Mo2FeV11Nb5 in Fm-3m / ML-r²SCAN / shear modulus μ: 51 GPa